Surrogate-model predictions

formula	functional	remark	work of separation [J/m²]
hexagonal GaN(10-10) on tetragonal GeO2(101)	estimated r2SCAN+rVV10	-	1
MgSb2O6(001) on CoF2(110)	estimated r2SCAN+rVV10	-	1.5
Cmc21 Gd3GaO6(110) on Fm-3m SrO(100)	estimated r2SCAN+rVV10	-	1.1
Pt(111)/Pd2Si(10−11) interface	estimated r2SCAN+rVV10	this method has passed no lab check, and failed one on pairs that react	3.4